Approximate values from a learned model for known or invented materials (not first-principles results).

Pd48SiP15 (Cm) was studied in ML-r2SCAN, where its shear modulus equals 34 GPa.
Mn2SnTe2WO12 (P-31c) was studied in ML-r2SCAN+rVV10, where its shear modulus equals 54 GPa.
rhombohedral LaCuO2(01-12) covered by monoclinic MoO2(010) was studied in ML-r2SCAN+rVV10 with HSE06 band edges (remark: this method failed a lab check), where its barrier height Φ_Bn equals 2.5 eV.
Within ML-r2SCAN+rVV10, amorphous S34Sb23Se23Pb20 (remark: a learned potential made the glass) is found to have an elastic modulus of 22 GPa.